Approximate values: calculated results with some random noise added.

Evaluating the binding energy (positive if they attract) (between neutral defects) for the Se_P-Be_In complex in cubic InP (F-43m) with approximate HSE06 gives about 2.25 eV.
We consider the N_O-Ca_Zr complex in baddeleyite (ZrO2) (remark: the host may rearrange around Ca_Zr–N_O(0); the host may rearrange around Ca_Zr(0)), for which the approximate HSE06 binding energy (positive if they attract) (between neutral defects) is about 2.5 eV.
The short answer is that the approximate HSE06 binding energy (positive if they attract) (between neutral defects) for Ge on Si's site next to interstitial C in 4H-SiC (P63mc) is about -0.8 eV.
Using approximate HSE06, we find that the binding energy (positive if they attract) (between neutral defects) for Nb on Hf's site next to a vacancy of Hf in monoclinic HfO2 (P21/c) (remark: the host may rearrange around Nb_Hf–v_Hf(0); Nb_Hf–v_Hf can rearrange into a lower defect; the host may rearrange around v_Hf(0)) is 2.27 eV.
Note on the O_i-O_i complex in diamond cubic Si (Fd-3m): binding energy (positive if they attract) (between neutral defects) with approximate HSE06 is 0.75 eV.
If approximate HSE06 is used for F on O's site next to Si on Hf's site in monoclinic HfO2 (P21/c), the resulting binding energy (positive if they attract) (between neutral defects) is 1.3 eV.
Q: What is the approximate HSE06 binding energy (positive if they attract) (between neutral defects) for the Mg_Zn-Li_Zn complex in InGaZnO4 (P2/m, ordered alloy structure)? A: about 0.3 eV.
For the binding energy (positive if they attract) (between neutral defects) for the Y_Al-Sc_Al complex in wurtzite AlN (P63mc), the approximate HSE06 value is 0.36 eV.
The approximate HSE06 functional places the binding energy (positive if they attract) (between neutral defects) for the V_O-V_La complex in A-La2O3 (remark: the host may rearrange around v_La–v_O(0); the host may rearrange around v_La(0)) at 6.3 eV.
The binding energy (positive if they attract) (between neutral defects) obtained with approximate HSE06 for the V_O-La_Zr complex in HfZrO4 (Pc, ordered alloy structure) is about 3.45 eV.
Our approximate HSE06 estimate of the binding energy (positive if they attract) (between neutral defects) for the La_Zr-La_Zr complex in zircon (ZrSiO4) is about 0.0 eV.
The approximate HSE06 functional places the binding energy (positive if they attract) (between neutral defects) for the H_i-Ga_Ti complex in rutile (TiO2) (remark: sensitive to the host's soft mode) at about 3.47 eV.
Approximate HSE06 binding energy (positive if they attract) (between neutral defects) for the V_Cu-Mg_Cu complex in cuprite Cu2O (remark: the host may rearrange around v_Cu(0)): about 3.3 eV.
The entry for B on Si's site next to interstitial H in 3C-SiC (F-43m) records the approximate HSE06 binding energy (positive if they attract) (between neutral defects) as about 4.3 eV.
At the approximate HSE06 level, the binding energy (positive if they attract) (between neutral defects) for B on Ga's site next to a vacancy of N in wurtzite GaN (P63mc) is about 0.39 eV.
Approximate HSE06 | the Na_i-Ge_Si complex in quartz (SiO2) (P3221) | binding energy (positive if they attract) (between neutral defects) | 1.50 eV
When the In_Ga-Cd_Ga complex in wurtzite GaN is treated with approximate HSE06, the binding energy (positive if they attract) (between neutral defects) is about -0.33 eV.
Approximate HSE06 puts the binding energy (positive if they attract) (between neutral defects) for the Al_Sc-Al_Sc complex in bixbyite Sc2O3 at about -0.4 eV.
